Estimates, from a fitted model

Columns: ML-estimated fundamental band gap [electron volts]; ML-estimated thermal conductivity [W/(cm K)]; ML-estimated formation enthalpy [eV/atom]; ML-estimated Debye temperature θ_D [K]
Ti4Pb3C4Br4O4 (Pbcn, no. 60) 1.54 0.0240 -1.29 184
Fe1.9Rb0.1Se2.95 0.64 0.0176 -0.42 214
Ag2In2SnS6 1.71 0.0086 -0.53 217
Ag0.96Cu0.04GaSeS 2.19 0.0076 -0.57 223
ZnAl1.94Ga0.06O4 6.30 0.100 -3.04 740
Ga2HgTe4 1.30 0.0126 -0.38 178
P2.7V0.3N5 2.87 0.153 -0.43 726
SrTa0.04Nb0.96NO2 1.97 0.0333 -2.54 466
In0.6Ga0.1As0.4P0.9 1.03 0.0228 -0.22 275
Sm3Al(SO)3 (P-1) 2.86 0.0214 -3.03 357
Rb3LaP2S8 3.45 0.0071 -1.30 195
Ba3CuSb6Se2O23 3.09 0.0199 -1.81 320
KMn0.9Cd0.1Sb 0.77 0.0256 -0.43 205
MgSnP0.2N1.8 2.29 0.068 -0.54 474
Cs5Bi2Br9Cl2 2.77 0.00248 -1.54 115
ScB12H4O24 5.94 0.0499 -2.47 568